Neural-network predictions for known or invented materials.

[ML-hybrid DFT (HSE06)] BaPbMgWO6 in P2_1, No. 4: estimated E_gap = 3.98 eV
[ML-hybrid DFT (HSE06)] MnGe5N6 in C2/m: estimated E_gap = 1.61 eV
[ML-hybrid DFT (HSE06)] Sr2PI in R-3m, No. 166: estimated E_gap = 2.30 eV
[ML-hybrid DFT (HSE06)] Mg2In6Sn in P-1, No. 2: estimated E_gap = 0.00 eV
[ML-hybrid DFT (HSE06)] Y4Mn3ZnCuTe16 in C2/m, No. 12: estimated E_gap = 0.00 eV
[ML-hybrid DFT (HSE06)] CsAg3IBr3F24 in P-62m, No. 189: estimated E_gap = 3.09 eV
[ML-hybrid DFT (HSE06)] Y4GaSe2S in P2/m: estimated E_gap = 0.00 eV
[ML-DD-r²SCANH with spin-orbit coupling] Hf2TiN4 in Pnma: estimated E_gap = 1.59 eV